Properties predicted by machine learning (not simulated directly):

Within ML-HSE06 + spin-orbit coupling, the GaSb₀.₅As₀.₅/Ga₀.₁₂₅In₀.₈₇₅P heterojunction on a (001) InP substrate (remark: this method failed a lab check) is found to have a valence band offset E_v(GaAs₀.₅Sb₀.₅) − E_v(In₀.₈₇₅Ga₀.₁₂₅P) of 0.77 eV.
VAg₂Ni in I4/mmm was studied in ML-r2SCAN, where its shear modulus G equals 43.2 GPa.
Within ML-r2SCAN+rVV10, Na₆Cu₂P₃AuS₁₂ in P3̄m1 is found to have an estimated band gap E_g of 1.86 eV.
A dilute Mg solute in Mo in Im-3m was studied in ML-r2SCAN, where its ΔH_sol (elemental solute reference) equals 0.80 eV.